Compound & Symmetry & Functional & Remark & Result \\
\hline
Ag6TaNbSe8 & P-4m2 & ML-DFT-r2SCAN & - & energy of formation -0.5 eV/atom \\
BaCuF$_{6}$Na & No. 149 & ML-DFT-r2SCAN & - & mean electron mass 35 m_e \\
AlMnSn & No. 38 & ML-DFT-r2SCAN & - & shear modulus 48 GPa \\
RhO$_{2}$/GaAs(001) stack & - & ML-r²SCAN with HSE06 band edges & this method failed a lab check & electron barrier 1.1 eV \\